Estimates, from a fitted model

For each compound: ML-estimated Young modulus [GPa]; ML-estimated thermal conductivity [W/mK]
PtFe2(TeO3)4 75, 2.10
Rh0.6Re0.4 [P63/mmc, No. 194] 457, 56
PrOs1.35Si1.65C 230, 15.1
Nb7Mn6 222, 29.7
Nb6AlSiC4 318, 14.9
Ni2Te3Se0.8O7.2 78, 1.69
GeGd2NbO7 [Cmcm, No. 63] 183, 1.44
Sr3TiN3H 98, 2.71